Machine-learning estimates, not calculations

{"formula": "monoclinic HfO2", "sg": "P21/c", "case": "As on O's site next to Si on Hf's site", "xc": "estimated HSE06", "fixed-charge binding energy (q = +1) [eV]": 2.23}
{"formula": "MgO", "sg": "#225", "case": "pair made of a vanadium interstitial and boron substituting for magnesium", "xc": "surrogate DFT-HSE06", "complex binding energy for Fermi energy at the valence band edge (> 0 is attractive) [eV]": 0.44}